Surrogate-model predictions

{"compound": "monoclinic HfO2", "system": "W in place of one Hf atom beside Ti at a Hf site", "method": "ML-predicted HSE06", "fixed-charge binding energy for Ti_Hf(-2) + W_Hf(-1) → Ti_Hf–W_Hf(-3) [eV]": -0.37}
{"compound": "β-Ga2O3", "system": "extra Li atom between lattice sites and interstitial Cl side by side", "method": "ML-HSE06", "stabilization energy of the pair in Cl_i(+1) + Li_i(+1) → Cl_i–Li_i(+2) [eV]": -0.08}
{"compound": "4H-SiC", "system": "Cl_Si-O_i complex", "method": "ML-estimated HSE06", "charge-conserving binding energy for Cl_Si(0) + O_i(0) → Cl_Si–O_i(0) [eV]": 2.81}
{"compound": "wurtzite AlN", "system": "Ti_Al substitutional defect paired with Na substituting for Al at nearest-neighbour distance", "method": "surrogate HSE06", "remark": "shallow levels aren't counted", "-1/-2 level relative to the VBM [eV]": 4.72}